{"formula": "C2H9N4O4PS", "sg": "No. 2", "xc": "ML-G0W0 with spin-orbit coupling", "estimated energy band gap [eV]": 6.33}
{"formula": "Mg2Ti7O16", "sg": "No. 38", "xc": "ML-HSE06 hybrid DFT", "estimated energy band gap [eV]": 4.05}
{"formula": "VCO4·H2O", "sg": "No. 15", "xc": "ML-HSE06 hybrid DFT", "estimated energy band gap [eV]": 3.66}
{"formula": "Cs4MgB2As4", "sg": "I222", "xc": "ML-HSE06+D3", "estimated energy band gap [eV]": 2.22}
{"formula": "TlAsO2", "sg": "No. 40", "xc": "ML-HSE06 hybrid DFT", "estimated energy band gap [eV]": 3.29}
{"formula": "CPd5S", "sg": "P4/mmm", "xc": "ML-HSE06 hybrid DFT", "estimated energy band gap [eV]": 0.00}
{"formula": "HgRuBr6", "sg": "No. 12", "xc": "ML-HSE06 hybrid DFT", "estimated energy band gap [eV]": 1.50}
{"formula": "Zr3O4Te2", "sg": "No. 139", "xc": "ML-HSE06 hybrid DFT", "estimated energy band gap [eV]": 0.97}